Properties predicted by machine learning for materials that may not exist (not simulated directly)

S1 Te1 (space group I4/mcm, tetragonal) by ML-r²SCAN+rVV10 => ratio of absorption cross-section to particle volume for a small sphere suspended in water at wavelengths of 400 to 700 nm 17 μm²/μm³
PrNa4P12 (praseodymium sodium phosphide) (space group Im-3, cubic) by ML-r2SCAN => ratio of absorption cross-section to particle volume for a small sphere suspended in water at wavelengths of 400 to 700 nm 6.8 μm²/μm³
La3ZnSi (lanthanum zinc silicide) (space group Cmcm, orthorhombic) by ML-r2SCAN => ratio of absorption cross-section to particle volume for a small sphere suspended in water at wavelengths of 400 to 700 nm 18 μm²/μm³
C2 Ni2 Pd1 Pt1 Y4 (space group P31m, trigonal) by ML-r2SCAN => ratio of absorption cross-section to particle volume for a small sphere suspended in water at wavelengths of 400 to 700 nm 19 μm²/μm³
Bi1 Ge1 Sn2 (space group I-42d, tetragonal) by ML-r²SCAN+rVV10 => ratio of absorption cross-section to particle volume for a small sphere suspended in water at wavelengths of 400 to 700 nm 12 μm²/μm³
In3 Ir7 Nb3 Pd4 Pt4 (space group P4/mmm, tetragonal) by ML-r2SCAN => ratio of absorption cross-section to particle volume for a small sphere suspended in water at wavelengths of 400 to 700 nm 9 μm²/μm³
Sc-Cu-Ga compound ScCuGa6 (space group P4/mmm, tetragonal) by ML-r2SCAN => ratio of absorption cross-section to particle volume for a small sphere suspended in water at wavelengths of 400 to 700 nm 8.5 μm²/μm³
CuPt6In (space group P4/mmm) by ML-r2SCAN => ratio of absorption cross-section to particle volume for a small sphere suspended in water at wavelengths of 400 to 700 nm 15 μm²/μm³